Machine-learning estimates for known or invented materials (not simulated directly)

CuZn (110) deposited on NaF (001)
functional: ML-r2SCAN+rVV10
remark: this method failed a lab check
ideal work of separation (W$_{sep}$): 0.32 J/m^2

Ir(111) on MgGa2O4(001) (spinel structure)
functional: ML-r2SCAN+rVV10
remark: this method failed a lab check
ideal work of separation (W$_{sep}$): 1.03 J/m^2